Machine-learning estimates, not calculations

compound & functional & remark & work of separation W_sep [J m⁻²] \\
\hline
Pm-3m ScRh3(100) on F-43m GaAs(100) & ML-predicted r2SCAN+rVV10 & this method failed a lab check: work of separation & 3.7 \\
ZrTe(11-20) [P-6m2] grown on BAs(111)A [F-43m] & ML-predicted r2SCAN+rVV10 & this method failed a lab check: work of separation & 1.6 \\
CaF2(111) [Fm-3m] grown on MgAl2C2(10-11) [P-3m1] & ML-predicted r2SCAN+rVV10 & - & 0.8 \\
VH2(111) [Fm-3m] grown on BN(110) [F-43m] & ML-predicted r2SCAN+rVV10 & this method failed a lab check: work of separation & 1.4 \\